ML estimates for possibly hypothetical materials (not calculations):

ML-r²SCAN predicts that Ag12Si3Ga [P4/mmm] has an ε″ (interband, 3 eV) of 6.32.

ML-r²SCAN gives LaRuRhAl [#216] an ε″ (interband, 3 eV) of 13.7.

ML-r²SCAN predicts that CaMn2Si2S [#123] has an ε″ (interband, 3 eV) of 10.7.

ML-r²SCAN predicts that In2Ga2NiSb4Ir [#65] has an ε″ (interband, 3 eV) of 19.0.

ML-r²SCAN gives La2PtAs4Al3 [#115] an ε″ (interband, 3 eV) of 14.7.

ML-r²SCAN gives Ba2Pd6RhSb [#12] an ε″ (interband, 3 eV) of 10.6.

ML-r²SCAN gives Sr3Ga4Sn2 [C2/m] an ε″ (interband, 3 eV) of 14.6.

ML-r²SCAN predicts that CaLa2O2 [I4/mmm] has an ε″ (interband, 3 eV) of 1.92.